Estimates for ideal, clean interfaces

compound & theory & remark & result \\
\hline
cubic Ir(111) on an orthorhombic Sr3SiO(010) substrate & surrogate r2SCAN+rVV10 & this method failed a lab check: work of separation & interface separation energy 2.11 J/m2 \\
hexagonal Re(0001) on a tetragonal Ta2Ni(110) substrate & surrogate r2SCAN+rVV10 & - & interface separation energy 5.59 J/m2 \\
Fm-3m YSb(100) on Fddd TiSi2(111) & surrogate r2SCAN+rVV10 & - & interface separation energy 1.01 J/m2 \\
Au(111) deposited on anti-rutile-type Ti2N(110) & surrogate r2SCAN+rVV10 & this method has passed no lab check, and failed one on pairs that react & work of interfacial separation per unit area 3.34 J/m2 \\
cubic Na2O(110) on an orthorhombic Ca3SiO(100) substrate & surrogate r2SCAN+rVV10 & - & interface separation energy 1.31 J/m2 \\
cubic Nb3Sn(111) on a tetragonal TiAl3(101) substrate & surrogate r2SCAN+rVV10 & - & interface separation energy 3.54 J/m2 \\
monoclinic Mg3P2O8(011) on a cubic K2S(110) substrate & surrogate r2SCAN+rVV10 & - & interface separation energy 0.52 J/m2 \\
tetragonal NbAs(101) on a hexagonal Ti2GaC(0001) substrate & surrogate r2SCAN+rVV10 & - & interface separation energy 3.8 J/m2 \\